Properties predicted by machine learning (not calculations):

amorphous Si52Zn24Y16Na8 oxide by ML-r²SCAN (remark: a learned potential made the glass) => zero-frequency dielectric constant 8